Neural-network predictions for materials that may not exist.

According to ML-r²SCAN, BaMgAg2S2F2 (P4mm, no. 99) has a static relative permittivity of 18.3. According to ML-r2SCAN+rVV10 with HSE06 band edges, an O vacancy (VO) in MoOS (R3m, no. 160) (in the growth that favours it most) (remark: further charges may be stable) has a midgap formation energy of 1.17 eV. At the ML-r²SCAN level, Ra2P2Te6 (P2_1/c, no. 14) shows an ion-clamped dielectric constant (r²SCAN) of 7.81. According to ML-r²SCAN, La2RhSc (P2_1/m, no. 11) has a predicted Eg of 0.00 eV.